Machine-learning estimates, not calculations

{"compound": "ordered Hf0.5Zr0.5O2", "space_group": "No. 7", "system": "In–Sr complex (In_Hf–Sr_Hf), ordered alloy", "method": "estimated DFT-HSE06", "remark": "shallow levels aren't counted", "(+2/+1) charge transition level below the CBM [eV]": 5.19}
{"compound": "monoclinic HfO2", "space_group": "No. 14", "system": "vacancy–N complex (V_Hf–N_i)", "method": "ML-estimated DFT-HSE06", "pairing energy (positive if bound) for n-type limit, EF = Ec [eV]": -1.14}